Estimates for ideal, clean interfaces

{"formula": "film of niobium-tin (100) [Pm-3n] on zinc metavanadate (201) [C2/m]", "xc": "ML-r2SCAN+rVV10", "remark": "this method failed a lab check: work of separation", "work of separation [J/m²]": 2.86}
{"formula": "film of copper (111) [Fm-3m] on silver metasilicate (010) [P212121]", "xc": "ML-r2SCAN+rVV10", "remark": "this method failed a lab check: work of separation", "work of separation [J/m²]": 2.1}
{"formula": "film of silver (111) [Fm-3m] on Zr3GeO8 (001) [I-42m]", "xc": "ML-r2SCAN+rVV10", "remark": "this method failed a lab check: work of separation", "work of separation [J/m²]": 0.77}
{"formula": "film of potassium tetrachloropalladate(II) (111) [P4/mmm] on aluminum nitride (10-10) [P63mc]", "xc": "ML-r2SCAN+rVV10", "work of separation [J/m²]": 0.57}
{"formula": "film of Sc3InN (110) [Pm-3m] on zinc (0001) [P63/mmc]", "xc": "ML-r2SCAN+rVV10", "work of separation [J/m²]": 1.86}
{"formula": "film of ditantalum nitride (10-10) [P-31m] on KDyS2 (10-14) [R-3m]", "xc": "ML-r2SCAN+rVV10", "remark": "this method failed a lab check: work of separation", "work of separation [J/m²]": 1.49}
{"formula": "Al(001) on Li2CO3(001) (zabuyelite structure)", "xc": "ML-r2SCAN+rVV10", "remark": "this method failed a lab check: a work of adhesion's change between two substrates", "work of separation [J/m²]": 0.31}
{"formula": "film of V2GaC (0001) [P63/mmc] on Hf5Si3 (0001) [P63/mcm]", "xc": "ML-r2SCAN+rVV10", "work of separation [J/m²]": 4.58}
{"formula": "film of tungsten diboride (10-12) [P63/mmc] on YZn (110) [Pm-3m]", "xc": "ML-r2SCAN+rVV10", "work of separation [J/m²]": 3.44}
{"formula": "P-6m2 MoC(10-10) on I4/mmm Ba2ZrO4(001)", "xc": "ML-r2SCAN+rVV10", "remark": "this method failed a lab check: work of separation", "work of separation [J/m²]": 0.79}
{"formula": "film of barium hydride iodide (001) [P4/nmm] on indium monoselenide (0001) [R3m]", "xc": "ML-r2SCAN+rVV10", "work of separation [J/m²]": 0.18}
{"formula": "film of molybdenum mononitride (10-10) [P63mc] on barium titanate (100) [Amm2]", "xc": "ML-r2SCAN+rVV10", "remark": "this method failed a lab check: work of separation", "work of separation [J/m²]": 2.3}
{"formula": "Im-3m Fe(110) on Fm-3m PaN(100)", "xc": "ML-r2SCAN+rVV10", "work of separation [J/m²]": 3.98}
{"formula": "film of gold (111) [Fm-3m] on zinc sulfide (10-10) [P63mc]", "xc": "ML-r2SCAN+rVV10", "remark": "this method failed a lab check: work of separation", "work of separation [J/m²]": 0.9}
{"formula": "film of platinum silicide (100) [Pnma] on CaAgP (0001) [P-62m]", "xc": "ML-r2SCAN+rVV10", "remark": "this method failed a lab check: work of separation", "work of separation [J/m²]": 1.7}
{"formula": "film of YPd3 (111) [Pm-3m] on tin diselenide (0001) [P-3m1]", "xc": "ML-r2SCAN+rVV10", "remark": "this method failed a lab check: work of separation", "work of separation [J/m²]": 1.69}
{"formula": "film of LaPd3 (100) [Pm-3m] on arsenic pentoxide (100) [P212121]", "xc": "ML-r2SCAN+rVV10", "remark": "this method failed a lab check: work of separation", "work of separation [J/m²]": 3.52}
{"formula": "film of thorium mononitride (100) [Fm-3m] on aluminum nitride (11-20) [P63mc]", "xc": "ML-r2SCAN+rVV10", "remark": "this method failed a lab check: work of separation", "work of separation [J/m²]": 3.06}
{"formula": "La(111) on TiB(210) (FeB structure)", "xc": "ML-r2SCAN+rVV10", "remark": "this method has passed no lab check, and failed one on pairs that react", "work of separation [J/m²]": 2.75}
{"formula": "film of sodium magnesium fluoride (101) [Pnma] on manganese titanate (01-12) [R-3]", "xc": "ML-r2SCAN+rVV10", "work of separation [J/m²]": 1.68}
{"formula": "film of molybdenum (110) [Im-3m] on hafnium monosilicide (210) [Pnma]", "xc": "ML-r2SCAN+rVV10", "work of separation [J/m²]": 3.99}
{"formula": "film of molybdenum (110) [Im-3m] on cadmium tin arsenide (110) [I-42d]", "xc": "ML-r2SCAN+rVV10", "remark": "this method failed a lab check: work of separation", "work of separation [J/m²]": 2.62}
{"formula": "Pnma PtGe(001) on Pnma ZrGe(001)", "xc": "ML-r2SCAN+rVV10", "work of separation [J/m²]": 2.08}
{"formula": "Ni(001) on GeO2(100) (rutile structure)", "xc": "ML-r2SCAN+rVV10", "remark": "this method failed a lab check: a work of adhesion's change between two substrates", "work of separation [J/m²]": 1.56}